Values estimated by a neural network for materials that may not exist (not first-principles results):

Q: What does ML-r²SCAN give for SrScGe (100) (I4/mmm, tetragonal)?
A: The work function Φ is 2.9 eV.

Task: estimate the ML-r²SCAN+U+rVV10 result for NaCo2F12 (P-1, triclinic).
Answer: CBM effective mass 12 m₀

Task: estimate the ML-r²SCAN+rVV10 result for LiCaGe32H28O12 (P21/c, monoclinic).
Answer: B_0 26 GPa

Task: estimate the ML-r²SCAN with HSE06 band edges result for Ge (111) with an YCu2 overlayer (remark: this method failed a lab check).
Answer: electron injection barrier 0.3 eV